ML-r2SCAN with HSE06 band edges predicts that Ga<sub>2</sub>AsSb(001) contacted by AuIn<sub>2</sub> (remark: this method failed a lab check) has an E<sub>c</sub> − E<sub>F</sub> at the interface of 0.22 eV.
ML-r2SCAN gives the (10-11) surface of ZrSbH in P-6m2, no. 187 a surface energy σ of 1.22 J/m^2.
ML-r2SCAN+rVV10 with HSE06 band edges predicts that R-3m CdCN2(11-20) on Fmmm Rb2P3(111) has a VBO (CdCN<sub>2</sub> − Rb<sub>2</sub>P<sub>3</sub>) of -1.32 eV.
ML-r2SCAN predicts that LaY2ThAs4 in Pnma has a bulk modulus B of 83 GPa.